Formula & Symmetry & System & Functional & Result \\
\hline
Ge$_{37}$Si$_9$Te$_{54}$ glass (at.%) & - & - & an ML model of a learned potential & mass density (ρ) 5.09 g/cm^3 \\
ordered Sn$_{0.5}$Ge$_{0.5}$ & F-43m & (210) facet & ML-r2SCAN meta-GGA & surface energy γ 0.88 J m⁻² \\